Q: What does ML-r²SCAN give for amorphous Si79As21 oxynitride with 37% N (remark: a learned potential made the glass)?
A: The estimated gap with tail states is 2.92 eV.

Q: What does ML-HSE06 give for amorphous Sb6Te25S69 (at.%) (remark: a learned potential made the glass)?
A: The estimated gap without tail states is 1.85 eV.

Task: estimate the ML-r²SCAN result for amorphous (Y2O3)0.39(Al2O3)0.36(Sc2O3)0.25 (remark: a learned potential made the glass).
Answer: estimated gap with tail states 4.18 eV

Q: What does ML-r²SCAN give for amorphous (SiO2)0.81(La2O3)0.131(Y2O3)0.06 (remark: a learned potential made the glass)?
A: The estimated gap with tail states is 4.57 eV.

Q: What does ML-r²SCAN+D3 give for amorphous Al10Sb11Se71Te8 (remark: a learned potential made the glass)?
A: The estimated gap without tail states is 1.18 eV.

Task: estimate the ML-r²SCAN result for amorphous Si0.87Mg0.09Sc0.04O1.646N0.163 (remark: a learned potential made the glass).
Answer: estimated gap with tail states 3.89 eV

Q: What does ML-r²SCAN+D3 give for amorphous Ga31Ge21Te48 (at.%) (remark: a learned potential made the glass)?
A: The estimated gap without tail states is 1.25 eV.

Task: estimate the ML-r²SCAN result for amorphous (SiO2)0.483(TiO2)0.368(Ta2O5)0.149 (remark: a learned potential made the glass).
Answer: estimated gap with tail states 3.34 eV

Q: What does ML-r²SCAN give for amorphous (SiO2)0.9(MgO)0.1 (remark: a learned potential made the glass)?
A: The estimated gap with tail states is 4.81 eV.

Task: estimate the ML-HSE06 result for amorphous (SiO2)0.78(La2O3)0.14(Al2O3)0.079 (remark: a learned potential made the glass).
Answer: estimated gap with tail states 5.75 eV

Task: estimate the ML-HSE06 result for amorphous Ta0.53Si0.32Sc0.15O1.358N0.555 (remark: a learned potential made the glass).
Answer: estimated gap with tail states 3.53 eV

Task: estimate the ML-r²SCAN+D3 result for amorphous Ga7Ge8Te85 (remark: a learned potential made the glass).
Answer: estimated gap without tail states 0.89 eV

Q: What does ML-r²SCAN give for amorphous Si0.56Al0.34Y0.1O0.965N0.543 (remark: a learned potential made the glass)?
A: The estimated gap with tail states is 3.49 eV.

Task: estimate the ML-HSE06 result for amorphous (MgO)0.43(SiO2)0.33(TiO2)0.19(SrO)0.05 (remark: a learned potential made the glass).
Answer: estimated gap with tail states 4.65 eV

Q: What does ML-r²SCAN give for amorphous Si0.66Al0.24La0.1O0.934N0.597 (remark: a learned potential made the glass)?
A: The estimated gap with tail states is 3.26 eV.

Task: estimate the ML-HSE06 result for amorphous (SiO2)0.75(Al2O3)0.131(La2O3)0.119 (remark: a learned potential made the glass).
Answer: estimated gap with tail states 5.71 eV